Properties predicted by machine learning for possibly hypothetical materials:

crystal & space group & method & k-linear conduction-band spin-splitting coefficient [eV Å] \\
\hline
FrAuSiTe₃ & C2/m & ML-r²SCAN + SOC & 0.0000 \\